P3121 BeF2(10-10) on Pbca PdSe2(001)
functional: ML-r2SCAN+rVV10 with HSE06 band edges
valence offset (film less substrate): -6.55 eV

hexagonal CdS(11-20)/AgAlTe$_{2}$(103), coincidence cell 2
functional: ML-r2SCAN+rVV10 with HSE06 band edges
valence offset (film less substrate): -1.11 eV

LiOH(001)/K$_{2}$PtS$_{2}$(011)
functional: ML-r2SCAN+rVV10 with HSE06 band edges
valence offset (film less substrate): -3.24 eV

Ho$_{2}$O$_{2}$Se(01-11)/AgSbF$_{6}$(100)
functional: ML-r2SCAN+rVV10 with HSE06 band edges
remark: 4f levels left out
valence offset (film less substrate): 3.16 eV

SrHBr(001)/Cu$_{2}$MgSiS$_{4}$(010)
functional: ML-r2SCAN+rVV10 with HSE06 band edges
valence offset (film less substrate): -0.94 eV

BeO(10-10)/AlP(110)
functional: ML-r2SCAN+rVV10 with HSE06 band edges
valence offset (film less substrate): -3.32 eV

HfSiO$_{4}$(100)/SnTe(100), coincidence cell 3
functional: ML-r2SCAN+rVV10 with HSE06 band edges
valence offset (film less substrate): -4.94 eV

Cmce P(010) on P21/m TiS3(10-1)
functional: ML-r2SCAN+rVV10 with HSE06 band edges
valence offset (film less substrate): 0.71 eV

BAs(110)/Na$_{2}$Te(110)
functional: ML-r2SCAN+rVV10 with HSE06 band edges
valence offset (film less substrate): 1.50 eV

KF(100)/CuBSe$_{2}$(101)
functional: ML-r2SCAN+rVV10 with HSE06 band edges
valence offset (film less substrate): -3.76 eV

BaSe(100)/CaO(100)
functional: ML-r2SCAN+rVV10 with HSE06 band edges
valence offset (film less substrate): 0.84 eV

monoclinic HfZrO$_{4}$(001) [ferroelectric hafnia (100)]/Lu$_{2}$Ti$_{2}$O$_{7}$(110)
functional: ML-r2SCAN+rVV10 with HSE06 band edges
valence offset (film less substrate): -0.01 eV

CuInTe$_{2}$(001)/AlN(11-20)
functional: ML-r2SCAN+rVV10 with HSE06 band edges
valence offset (film less substrate): 1.98 eV

SrF$_{2}$(110)/MnS(100)
functional: ML-r2SCAN+rVV10 with HSE06 band edges
valence offset (film less substrate): -5.52 eV

AlAs(110)/LaCuO$_{2}$(01-12)
functional: ML-r2SCAN+rVV10 with HSE06 band edges
valence offset (film less substrate): 1.41 eV

PdF$_{4}$(010)/Ge(100)
functional: ML-r2SCAN+rVV10 with HSE06 band edges
valence offset (film less substrate): -2.26 eV

LiI(110)/MgAl$_{2}$C$_{2}$(0001)
functional: ML-r2SCAN+rVV10 with HSE06 band edges
valence offset (film less substrate): -1.80 eV

LiI(110)/LiO(11-20)
functional: ML-r2SCAN+rVV10 with HSE06 band edges
valence offset (film less substrate): 1.12 eV

Pnma LaFeO3(100) on R-3c Ga2O3(0001)
functional: ML-r2SCAN+rVV10 with HSE06 band edges
valence offset (film less substrate): 0.89 eV

BeSe(110)/Ta$_{3}$N$_{5}$(110)
functional: ML-r2SCAN+rVV10 with HSE06 band edges
valence offset (film less substrate): 0.84 eV

ZnSe(100)/GeS(100)
functional: ML-r2SCAN+rVV10 with HSE06 band edges
valence offset (film less substrate): -0.05 eV

CuBr(110)/Ta$_{3}$N$_{5}$(001)
functional: ML-r2SCAN+rVV10 with HSE06 band edges
valence offset (film less substrate): 0.82 eV

CuNbO$_{3}$(021)/AgInSe$_{2}$(101)
functional: ML-r2SCAN+rVV10 with HSE06 band edges
valence offset (film less substrate): -0.80 eV

ZnCl$_{2}$(100)/Ba$_{2}$ZrS$_{4}$(001)
functional: ML-r2SCAN+rVV10 with HSE06 band edges
valence offset (film less substrate): -1.74 eV